Machine-learning estimates, not calculations

{"compound": "ErMg (110)/Pt₂Ge (10-10) interface", "method": "surrogate r2SCAN+rVV10", "work of separation W_sep [J m⁻²]": 3.94}
{"compound": "Fm-3m Au(111) on Fm-3m SrF2(111)", "method": "surrogate r2SCAN+rVV10", "remark": "this method failed a lab check: work of separation", "work of separation W_sep [J m⁻²]": 0.48}
{"compound": "Nb₆C₅ (11-1)/Ni₃Sn₄ (001) interface", "method": "surrogate r2SCAN+rVV10", "work of separation W_sep [J m⁻²]": 2.77}
{"compound": "NbPd₃ (101)/RbLaSe₂ (10-14) interface", "method": "surrogate r2SCAN+rVV10", "remark": "this method failed a lab check: work of separation", "work of separation W_sep [J m⁻²]": 1.66}
{"compound": "R-3c Al2O3(0001) on I41/a BaWO4(112)", "method": "surrogate r2SCAN+rVV10", "work of separation W_sep [J m⁻²]": 1.22}
{"compound": "Rh(001) on Al-ended Nb2AlC(0001) (211 MAX structure)", "method": "surrogate r2SCAN+rVV10", "remark": "this method has passed no lab check, and failed one on pairs that react", "work of separation W_sep [J m⁻²]": 5.77}
{"compound": "I4/mmm SrGa4(101) on P2/c ZnWO4(110)", "method": "surrogate r2SCAN+rVV10", "remark": "this method failed a lab check: work of separation", "work of separation W_sep [J m⁻²]": 1.87}
{"compound": "NdOCl (001)/ZnCr₂O₄ (100) interface", "method": "surrogate r2SCAN+rVV10", "work of separation W_sep [J m⁻²]": 1.59}